# Predictions of a model fitted to DFT for real and hypothetical materials

When AgBe2BO4 (space group I-42m) (absolute temperature 300 K) is calculated with ML-DFT (r2SCAN), the median phonon group velocity (heat-carrying modes) is 4.09 km/s.
We ran ML-r2SCAN+rVV10 shifted to the HSE06 gap on CsNpS2F (space group P2_1/m) and found that its refractive index at 589 nm is 2.14.
We ran ML-DFT (r2SCAN) on VZn2 (space group P6_3/mmc) and found that its elastic stiffness C33 is 235 GPa.
When Li2Ca2NdYF12 (space group P3) is calculated with ML-r2SCAN0, the volume is 11.9 Å³ per atom.